Machine-learning estimates, not calculations

[ML-estimated r2SCAN] ordered Si0.5Ge0.5 (F-43m, no. 216), Ru diffusing interstitially, ordered zinc-blende, charge state +2: migration barrier = 1.17 eV
[ML-predicted HSE06] zinc oxide (P63mc, no. 186), H diffusing interstitially, wurtzite, charge state -1: migration barrier = 1.02 eV
[estimated HSE06] GeO2 (P3121), As migration by the interstitial mechanism, α-quartz, charge +1: migration barrier = 0.89 eV
[surrogate r2SCAN] silicon (Fd-3m, no. 227), Ru diffusing interstitially, diamond-cubic, charge state +2: migration barrier = 1.21 eV